Estimates for ideal, clean interfaces

We ran estimated r2SCAN+rVV10 on I41/amd Sn(101) on P-3m1 Er2O2Se(0001) (remark: this method failed a lab check: work of separation) and found that its interfacial work of separation is 0.73 J m⁻². When L12 ThRh3 (111)/orthorhombic BaAg2 (011) is calculated with estimated r2SCAN+rVV10, the interfacial work of separation is 1.96 J m⁻². When P6/mmm NbAu2(10-11) on P-3m1 MgI2(0001) is calculated with estimated r2SCAN+rVV10 (remark: this method failed a lab check: work of separation), the interfacial work of separation is 0.42 J m⁻². When CsCl-type VTc (110)/orthorhombic BaAg2 (121) is calculated with estimated r2SCAN+rVV10, the interfacial work of separation is 2.15 J m⁻². We ran estimated r2SCAN+rVV10 on hexagonal Pt2B (0001)/palmierite-type Ba3V2O8 (0001) (remark: this method failed a lab check: work of separation) and found that its interfacial work of separation is 0.59 J m⁻². When P-6m2 MoP(10-10) on Pnma SrNbO3(010) is calculated with estimated r2SCAN+rVV10, the interfacial work of separation is 2.07 J m⁻². When tetragonal SrNb4O6 (001)/cubic MgSe2 (100) is calculated with estimated r2SCAN+rVV10 (remark: this method failed a lab check: work of separation), the interfacial work of separation is 1.03 J m⁻². We ran estimated r2SCAN+rVV10 on tetragonal Sr3Ti2O7 (001)/cubic PbTiO3 (110) and found that its interfacial work of separation is 1.01 J m⁻². When tetragonal La2O2Te (101)/rhombohedral Ba2PCl (0001) is calculated with estimated r2SCAN+rVV10, the interfacial work of separation is 0.25 J m⁻². When D03-ordered Fe3Al (100)/hexagonal Ru2B3 (10-12) is calculated with estimated r2SCAN+rVV10, the interfacial work of separation is 5.05 J m⁻². We ran estimated r2SCAN+rVV10 on orthorhombic Cu3Sn (021)/body-centered cubic Na (100) and found that its interfacial work of separation is 1.3 J m⁻². We ran estimated r2SCAN+rVV10 on trigonal TiTe2 (0001)/tetragonal Tb2O2Te (101) (remark: this method failed a lab check: work of separation) and found that its interfacial work of separation is 0.5 J m⁻².